Estimates for ideal, clean interfaces

* Pm-3m FeCo(110) on P63/mmc Er(0001): estimated r²SCAN+rVV10 work of interfacial separation 3.7 J m-2
* Ir₃Si(001)/BaTiF₆(101̄0): estimated r²SCAN+rVV10 (remark: this method failed a lab check: work of separation) work of interfacial separation 0.4 J m-2
* R-3c Ni3C(10-14) on P4/mmm FePt(101): estimated r²SCAN+rVV10 work of interfacial separation 3.8 J m-2
* Sc₃InN(100)/TbTe(100): estimated r²SCAN+rVV10 work of interfacial separation 1.8 J m-2